compound & space group & method & remark & result \\
\hline
CuIn2PSe2 & I-4m2 & ML-r2SCAN & - & compression modulus 63 GPa \\
CeHf15Cu16 & Cm & ML-r2SCAN & - & compression modulus 128 GPa \\
SrMg2Bi2 & P-3m1 & ML-r2SCAN+rVV10 & without LO-TO splitting & highest Γ-point phonon frequency 229 cm^-1 \\
La2Cu4Pt5 & Fmmm & ML-r2SCAN & - & ħω_p 3.3 eV \\